Estimated by a model fitted to DFT

With surrogate HSE06, we obtain for an iron–oxygen defect pair (Fe_i–O_i) in alpha-quartz silicon dioxide (remark: shallow levels aren't counted) a charge-state transition level (+1/+2) referenced to the VBM of 0.57 eV.
With ML-predicted HSE06, we obtain for a carbon–tantalum defect pair (CHf–TaHf) in monoclinic hafnium dioxide [P21/c, monoclinic] (remark: shallow levels aren't counted) a charge-state transition level (+3/+4) referenced to the VBM of 0.07 eV.
Calculations on a lutetium–chromium defect pair (Lu_Hf–Cr_i) in ordered Hf0.5Zr0.5O2 [Pc, monoclinic] (alloy in an ordered configuration) with estimated HSE06 (remark: shallow levels aren't counted) yield a charge-state transition level (−2/−1) referenced to the VBM of 5.01 eV.
With estimated HSE06, we obtain for a lanthanum–carbon defect pair (La_Al–C_i) in corundum (aluminium oxide) (remark: shallow levels aren't counted) a charge-state transition level (−2/−1) referenced to the VBM of 5.58 eV.
With ML-estimated HSE06, we obtain for a sodium–vacancy defect pair (NaB–VB) in boron nitride [F-43m, cubic] (remark: shallow levels aren't counted) a charge-state transition level (−3/−2) referenced to the VBM of 3.82 eV.
With estimated HSE06, we obtain for an yttrium–zinc defect pair (YAl–ZnAl) in wurtzite aluminium nitride (remark: shallow levels aren't counted) a charge-state transition level (−1/0) referenced to the VBM of 1.02 eV.
With estimated HSE06, we obtain for interstitial F next to interstitial Li in bixbyite In2O3 [Ia-3] (remark: shallow levels aren't counted) a charge-state transition level (0/+1) referenced to the VBM of 0.55 eV.